Neural-network predictions (not calculations)

[ML-DFT-r2SCAN] Mn3Ni6Pt2(211) slab (space group Im-3m): work function φ = 4.45 eV
[ML-DFT-r2SCAN] ordered Ba0.5Ca1.5Hf4Sc3Ag (space group Cm): formation energy from the elements = 0.03 eV atom⁻¹